Learned estimates of DFT results.

Cs2LiMgAsSe (space group P-1, no. 2) by ML-r2SCAN and PBEsol+U → electronic permittivity 5.14
Rb4Ba2Se3O (space group Fdd2, no. 43) by ML-r2SCAN → electronic permittivity 3.61
Zn3Al2Ge3P8 (space group R3c, no. 161) by ML-r2SCAN → electronic permittivity 10.2
RaNb2O6 (space group Fd-3m, no. 227) by ML-r2SCAN → electronic permittivity by r2SCAN 5.23
NaBiF6 (space group R-3) by ML-r2SCAN → electronic permittivity 2.08
TaZn2C9N15 (space group R-3, no. 148) by ML-r2SCAN → electronic permittivity by r2SCAN 3.58
RaLa8Fe2Cl7O12 (space group P4/nmm) by ML-r2SCAN → electronic permittivity 4.53
ZnBe2O3 (space group I4/mcm, no. 140) by ML-r2SCAN → electronic permittivity by r2SCAN 3.35